Pm-3m TmIn3(110) on Pmn21 Cu2HgSiSe4(010)
functional: ML-r2SCAN+rVV10 with HSE06 band edges
remark: this method failed a lab check; 4f levels left out
electron barrier height: 0.10 eV

MgGaF5 (C2221), interstitial H, in the growth that favours it most
functional: ML-r2SCAN with HSE06 band edges
remark: further charges may be stable
formation energy with the Fermi level at midgap: 0.35 eV

Nb(110) on YF3(001) (β-YF3 structure)
functional: ML-r2SCAN+rVV10
remark: this method failed a lab check
work of separation (WoS): 1.01 J/m2

Si0.63Ta0.27Ti0.1O2.135 glass
functional: ML-r2SCAN meta-GGA
remark: a learned potential made the glass
form. energy: -2.94 eV/atom

WIr3 on 4H-SiC(000-1)
functional: ML-r2SCAN meta-GGA
interface energy: 1.03 J/m2

CaTe (R3m), interstitial Ca
functional: ML-DD-RSH-CAM
remark: further charges may be stable
(0/-1) charge transition level above the VBM: 2.90 eV

Zn5CuHgTePtS7 (#1)
functional: ML-HSE06+D3
predicted band-gap energy: 0.74 eV

C4N4S3 (P21/m)
functional: ML-r2SCAN meta-GGA
shear modulus G: 5.2 GPa

Ca30H39N8Sr23 glass (ρ = 1.733 g/cm³)
functional: ML-r2SCAN meta-GGA
remark: a learned potential made the glass
static relative permittivity ε_r: 11.6

MgS0.625Se0.375/ZnSe0.75Te0.25 heterojunction grown on ZnTe(001)
functional: ML-HSE06 with spin–orbit coupling
remark: this method failed a lab check
barrier height for electrons going from MgS0.625Se0.375 to ZnSe0.75Te0.25: -0.59 eV

Ge0.47Ta0.45B0.08O2.185 glass
functional: ML-r2SCAN+rVV10
remark: a learned potential made the glass
energy of formation from the elements: -2.40 eV/atom

K3GeTe3 (C2/c), (010) surface
functional: an ML model of the study of adsorption in HSE06 (starting from r2SCAN+rVV10's structures)
CO adsorption energy (HSE06): -0.16 eV

SnC3 (#166)
functional: ML-PBEsol with spin–orbit coupling
room-temperature resistivity: 12.4 micro-ohm cm

Nd4TlRb2CsTe8 (#12)
functional: ML-r2SCAN meta-GGA
optical dielectric constant calculated with r2SCAN: 6.43

Ge21Si22Te57 glass
functional: ML-r2SCAN with HSE06's shift
remark: a learned potential made the glass; this method failed a lab check
predicted Tauc optical gap: 0.81 eV

Au4AgMg (#12)
functional: ML-r2SCAN meta-GGA
B_0: 124 GPa

Na3Mg2NbO6 (C2/m)
functional: ML-G0W0 with spin-orbit coupling
predicted band-gap energy: 6.42 eV

HgSr2Se3 (#9), at 300 K
functional: ML-r2SCAN+rVV10
lattice thermal conductivity κ_pure of isotopically pure material: 0.50 W m⁻¹ K⁻¹

Zn2La6Ca (#12), (3 1 2)-oriented surface
functional: an ML model of the study of adsorption in HSE06 (starting from r2SCAN's structures)
HSE06-calculated fluorine adsorption energy ΔE_F: -2.92 eV

Al16Ni3Sc4 (#123)
functional: ML-r2SCAN meta-GGA
intraband plasma frequency: 3.15 eV

ordered Al0.5Ga0.5 (#194), (11-22)-oriented surface
functional: ML-r2SCAN+rVV10
surface energy per unit area: 0.85 J/m2

H10C4I3Cl3O2 (P21), (001) surface
functional: ML-r2SCAN meta-GGA
surface energy per unit area: 0.06 J/m2

Ni2NaIO6 (#148), (0001)-oriented surface
functional: ML-RPBE
nitrogen adsorption energy calculated with the RPBE functional: 3.25 eV

K2TlBr3 (Immm)
functional: ML-r2SCAN+rVV10
formation energy: -1.63 eV/atom

RaSc2O6 (#136)
functional: ML-r2SCAN meta-GGA
B_0: 123 GPa

AlAs(100) [F-43m] covered by TiN(100) [Fm-3m]
functional: ML-r2SCAN+rVV10 with HSE06 band edges
remark: this method failed a lab check
electron barrier height: 1.01 eV

CaO(100) [Fm-3m] with a ZnWO4(111) [P2/c] overlayer
functional: ML-r2SCAN+rVV10 with HSE06 band edges
barrier height for holes going from ZnWO4 to CaO: -1.59 eV

GaAlAs2 (I-42d), As on Ga's site, in the growth that favours it most
functional: ML-r2SCAN+rVV10 with HSE06 band edges
remark: further charges may be stable
formation energy with the Fermi level at midgap: 1.52 eV

Zn0.6875Mg0.3125S0.4375Se0.5625/ZnSe0.9375Te0.0625 heterojunction grown on GaAs(110)
functional: ML-HSE06 with spin–orbit coupling
remark: this method failed a lab check
barrier height for electrons going from Zn0.6875Mg0.3125S0.4375Se0.5625 to ZnSe0.9375Te0.0625: -0.07 eV

Th3Sb3As (#161), (11-20)-oriented surface
functional: ML-r2SCAN+rVV10
surface energy per unit area: 1.24 J/m2

Ga0.58Sc0.42O1.5 glass
functional: an ML model of a learned potential
density: 4.15 g/cm³

TlCs3Sb2 (#72), Cs_Tl–Tl_Cs double antisite, charge: 0
functional: ML-r2SCAN+rVV10
site-exchange energy for two neighboring atoms: 1.49 eV